Machine-learning estimates, not calculations

α-quartz silica, P_O–S_O center / surrogate HSE06 / association energy for P_O• + S_O× -> (P_O–S_O)• (positive means attraction) 1.32 eV
monoclinic ZrO2 in P21/c, La on Zr's site next to interstitial Ni / ML-HSE06 / association energy for La_Zr× + Niᵢ••• -> (La_Zr–Niᵢ)••• (positive means attraction) 0.5 eV
ZnO (zinc oxide), Br_O–Ti_Zn center / ML-HSE06 / association energy for Br_O• + Ti_Zn• + e⁻ -> (Br_O–Ti_Zn)• (positive means attraction) -0.51 eV
GaN (gallium nitride), Nb_Ga–P_N center / estimated HSE06 / association energy for Nb_Ga•• + P_N× -> (Nb_Ga–P_N)•• (positive means attraction) 0.14 eV
diamond (carbon), Mo_C–Fᵢ center / surrogate HSE06 / association energy for Fermi level in the middle of the gap (positive means attraction) 2.51 eV
rutile SnO2 in P42/mnm, Be on Sn's site next to Sb on Sn's site / ML-estimated HSE06 / association energy for Be_Sn′ + Sb_Sn• -> (Be_Sn–Sb_Sn)× (positive means attraction) 0.66 eV
β-gallium oxide in C2/m, #12, Hf_Ga–Ta_Ga center / surrogate HSE06 / association energy for neutral pair from neutral constituents (positive means attraction) 0.17 eV
InP (indium phosphide), B_In–Ga_In center / ML-HSE06 / association energy for B_In× + Ga_In× -> (B_In–Ga_In)× (positive means attraction) -0.08 eV